Machine-learning estimates, not calculations

Compound; Symmetry; Case; Method; Migration barrier [eV]
SrTiO3; I4/mcm; Nb migration by the interstitial mechanism, tetragonal, charge +5; ML-HSE; 3.2
C; Fd-3m; B migration by the interstitial mechanism, diamond-cubic, charge 0; surrogate HSE; 1.35
wurtzite ZnO; P63mc; N_i diffusion, neutral charge state; ML-predicted HSE; 1.94
monoclinic HfO2; P21/c; W_i diffusion, 4+ charge state; ML-estimated r²SCAN; 2.68
zincblende ZnS; F-43m; Zn-vacancy-assisted migration of Zn-site Be, 2- charge state; ML-predicted r²SCAN; 1.6
wurtzite BeO; P63mc; N_i diffusion, 1+ charge state; ML-estimated r²SCAN; 1.75
zincblende GaSb; F-43m; C_i diffusion, 2+ charge state; surrogate r²SCAN; 0.65
β-Si3N4; P63/m; Mn_i diffusion, 1+ charge state; ML-estimated r²SCAN; 0.19
rocksalt TaC; Fm-3m; C-vacancy-assisted migration of C-site Zn; estimated r²SCAN; 3.98
orthorhombic Si2N2O; Cmc21; N-vacancy-assisted migration of N-site S, 4+ charge state; ML-r²SCAN; 3.37
rocksalt TiN; Fm-3m; N-vacancy-assisted migration of N-site Y; ML-predicted r²SCAN; 3.55
4H-SiC; P63mc; Si-vacancy-assisted migration of Si-site O, 2+ charge state; ML-predicted HSE; 6.25
Y3Al5O12; Ia-3d; La migration by the interstitial mechanism, garnet, charge +3; surrogate r²SCAN; 1.6
zincblende AlAs; F-43m; Al-vacancy-assisted migration of Al-site Sb, 1- charge state; ML-predicted HSE; 2.13
zincblende InP; F-43m; P-vacancy-assisted migration of P-site Ga, 3+ charge state; surrogate r²SCAN; 1.98
rutile GeO2; P42/mnm; Ca_i diffusion, 2+ charge state; ML-predicted r²SCAN; 0.45
θ-Al2O3; C2/m; Ag_i diffusion, neutral charge state; ML-r²SCAN; 0.17
Cu2O; Pn-3m; Sn migration by the interstitial mechanism, cuprite, charge +4; estimated r²SCAN; 1.05
bixbyite In2O3; Ia-3; Ge_i diffusion, 4+ charge state; surrogate HSE; 1.47
rhombohedral LiTaO3; R3c; Zr_i diffusion, 4+ charge state; ML-predicted r²SCAN; 3.38
β-Ga2O3; C2/m; Re_i diffusion, 3+ charge state; ML-predicted r²SCAN; 1.2
ZrO2; P21/c; Be migration by the vacancy mechanism, monoclinic, on Zr's site, paired with a vacancy of Zr, charge -6; ML-predicted r²SCAN; 2.06
MgO; Fm-3m; Ge migration by the interstitial mechanism, rock-salt, charge +4; estimated r²SCAN; 2.37
TiO2; I41/amd; Pt migration by the interstitial mechanism, anatase, charge +4; estimated r²SCAN; 2.03
α-quartz SiO2; P3221; Mg_i diffusion, neutral charge state; estimated HSE; 0.59
rocksalt TiC; Fm-3m; C-vacancy-assisted migration of C-site Ni; estimated r²SCAN; 4.42